Values estimated by a neural network (not simulated directly).

Compound  Symmetry  Case  Functional  Remark  Result
Cd3TeS2  P-1  -  ML-r²SCAN+rVV10  without LO-TO splitting  highest optical phonon frequency at Γ 288 cm-1
amorphous B45La25Hf19Ta11 oxide  -  -  ML-r²SCAN with HSE06's shift  a learned potential made the glass; this method failed a lab check  predicted optical band gap (Tauc) 5.48 eV
MgScCrO4  Imma  T = 300 K  ML-r2SCAN  -  κ_L (isotopically pure) 34 W/(m·K)
Cr  Im-3m  dilute limit of S doping  ML-r2SCAN  -  solution energy relative to the elemental solute 1.29 eV